IrP2 [P21/c] | ML-GW (G₀W₀@r2SCAN) | estimated band gap: 1.24 eV
ErMg3P3 [P6_3/mmc] | ML-HSE (remark: 4f levels left out) | estimated band gap: 1.34 eV
BaTc2O8 [C2/m] | ML-HSE | estimated band gap: 4.51 eV
UTl3Sn3B4S13 [P-1] | ML-GW (G₀W₀@r2SCAN) | estimated band gap: 2.16 eV
P2O5 [Ama2] | ML-HSE | estimated band gap: 7.38 eV
Ba2HfOS3 [Cmcm] | ML-HSE | estimated band gap: 2.55 eV
TlCaSeBr [R3m] | ML-HSE | estimated band gap: 3.06 eV
Tl2V16CrTe14C7 [P-3m1] | ML-HSE | estimated band gap: 0.00 eV